ML estimates for real and hypothetical materials:

| compound | symmetry | functional | bulk modulus [GPa] |
|---|---|---|---|
| tetragonal Ti7InTc2Ru5 | P4mm, no. 99 | ML-r²SCAN | 201 |